formula & symmetry & case & functional & remark & result \\
\hline
Bi4 Cl2 O5 (011) & No. 4 & - & ML-DFT-r2SCAN & - & ionization potential 6.20 eV \\
Ca2Ga3Si2Sn3Rh12 & P-6m2 & - & ML-r2SCAN, from the Fermi surface & - & mean plasma frequency 3.32 eV \\
Sc3Pt gate on a-HfO2, interfacial oxygen 2 nm⁻² & - & - & ML-DFT-r2SCAN & a learned potential made the glass & unrelaxed work of separation 4.06 J/m² \\
Lu1 Nb1 O4 & No. 15 & H_i defect & ML-DFT-HSE06 & further charges may be stable & transition level above valence band (0/-1) 4.33 eV \\
La5 Pt1 Te2 (010) & No. 55 & - & ML-DFT-r2SCAN & - & surface energy 0.69 J/m² \\
Ti4ZrIn3 & Cmmm & - & ML-DFT-r2SCAN & - & estimated band gap 0.00 eV \\
Ca1 Ge2 Li2 Se4 & No. 166 & - & ML-r2SCAN+rVV10 & without LO-TO splitting & highest zone-center phonon frequency 351 cm⁻¹ \\
Pb (111)/ZrSi2 (001) & - & - & ML-r2SCAN+rVV10 & this method failed a lab check & work of separation 1.20 J/m² \\
Cr4 Nb2 Pt2 Zn1 & No. 11 & - & ML-DFT-r2SCAN & - & plasma frequency 2.19 eV \\
La3 Pt4 (0001) & No. 148 & - & an ML model of the study of adsorption in HSE06 (starting from r2SCAN's structures) & - & adsorption energy of O by HSE06 -1.19 eV \\
Cu1 Ge1 Mg1 (211) & No. 139 & - & an ML model of the study of adsorption in HSE06+D4 (starting from r2SCAN's structures) & - & adsorption energy of CO by HSE06+D4 -0.75 eV \\
Sc5 Y4 (170) & No. 63 & - & ML-RPBE & - & adsorption energy of H by RPBE -1.02 eV \\
Se0.81Ge0.15Sb0.04 glass & - & - & ML-r2SCAN+D3 & a learned potential made the glass & estimated gap without tail states 1.64 eV \\
C2/c SrGeO3(100) on Fm-3m K2Se(110), fit 4 & - & - & ML-r2SCAN+rVV10 & this method failed a lab check & work of separation 0.67 J/m² \\
bilayer of FeBr3 & - & - & ML-r2SCAN+rVV10 & this method failed a lab check & work of separation 0.202 J/m² \\
InAg2O4 & P-1 & - & ML-DFT-r2SCAN & - & estimated band gap 0.16 eV \\